Neural-network predictions for possibly hypothetical materials.

## BiTiF7 (P21)
ML-r2SCAN results
absolute hydrostatic piezoelectric constant d_h: 7.68 pC/N

## PtSc2SeS3 (P1, triclinic)
ML-r2SCAN and HSE06 results
absolute hydrostatic piezoelectric constant d_h: 3.06 pC/N

## SrMgMnF6 (P-6c2, hexagonal)
ML-r2SCAN+U and HSE06 results
absolute hydrostatic piezoelectric constant d_h: 0.08 pC/N

## copper antimony ditelluride (P3m1, trigonal)
ML-r2SCAN results
absolute hydrostatic piezoelectric constant d_h: 10.31 pC/N

## Au3SbS3 (R3c, rhombohedral)
ML-r2SCAN results
absolute hydrostatic piezoelectric constant d_h: 14.48 pC/N

## AsH4Be2(BO3)F2 (R3, rhombohedral)
ML-r2SCAN+rVV10 and r2SCAN results
absolute hydrostatic piezoelectric constant d_h: 7.34 pC/N

## Fe3MoO6 (R3, rhombohedral)
ML-PBEsol+U results
absolute hydrostatic piezoelectric constant d_h: 0.85 pC/N

## MnCd2O3 (P6_3mc, hexagonal)
ML-r2SCAN+U and HSE06 results
absolute hydrostatic piezoelectric constant d_h: 1.91 pC/N